Na2O2(10-10) slab [P63/mmc]
functional: ML-r2SCAN+rVV10
IP: 2.54 eV